Estimates from a network trained on simulations:

LaNb₂Os₂ (space group I4/mmm, no. 139); ML-r2SCAN+rVV10; compression modulus 166 GPa
Ta₆FeIr (space group Pm-3, no. 200); ML-r2SCAN meta-GGA; compression modulus 229 GPa
Ag₂Y₂TeSe₃ (space group C2, no. 5); ML-r2SCAN+rVV10; compression modulus 57 GPa
SrSi₄O₉ (space group P321, no. 150); ML-r2SCAN meta-GGA; compression modulus 124 GPa
Mg₂NiTe (space group Cmcm, no. 63); ML-r2SCAN meta-GGA; compression modulus 47.3 GPa
Sr6BiSb4F9 (space group Imm2); ML-r2SCAN meta-GGA; compression modulus 49.8 GPa
Cu₇Zn₂Al (space group Cmmm, no. 65); ML-r2SCAN meta-GGA; compression modulus 141 GPa
V₄B₃N (space group Cmcm, no. 63); ML-r2SCAN meta-GGA; compression modulus 297 GPa